At the ML-DFT-r2SCAN level, W$_2$CuDyO$_8$ [P2/c] shows an ion-clamped dielectric constant (r²SCAN) of 5.98.

According to ML-DFT-r2SCAN, K$_2$RuO$_5$H$_2$ [P2$_1$2$_1$2$_1$] has a clamped-ion dielectric permittivity ε(∞) of 3.03.

According to ML-HSEsol, BGaSb$_2$ [P-4m2] has a clamped-ion dielectric permittivity ε(∞) of 13.4.

At the ML-DFT-r2SCAN level, AlInAsN [R3m] shows a clamped-ion dielectric permittivity ε(∞) of 8.9.